{"compound": "rock-salt PrP", "method": "ML-r²SCAN", "modulus of rigidity (G) [GPa]": 54}
{"compound": "Eu4Zr4CuP6O22", "space_group": "P63/mmc", "method": "ML-r²SCAN", "modulus of rigidity (G) [GPa]": 45.4}
{"compound": "Hf3Al6Cr6S24O", "space_group": "Pmm2", "method": "ML-r²SCAN+rVV10", "modulus of rigidity (G) [GPa]": 31.5}
{"compound": "Ba3RhC4", "space_group": "C2/m", "method": "ML-r²SCAN", "modulus of rigidity (G) [GPa]": 16.4}
{"compound": "Mg2BN2Cl", "space_group": "Pbca", "method": "ML-r²SCAN+rVV10", "modulus of rigidity (G) [GPa]": 29.9}
{"compound": "Sc2GeSe", "space_group": "P4/nmm", "method": "ML-r²SCAN", "modulus of rigidity (G) [GPa]": 51}
{"compound": "MgZr2Te3", "space_group": "R3m", "method": "ML-GGA-PBEsol", "modulus of rigidity (G) [GPa]": 39.8}
{"compound": "Ni2SnO5", "space_group": "P-1", "method": "ML-r²SCAN+U", "modulus of rigidity (G) [GPa]": 77}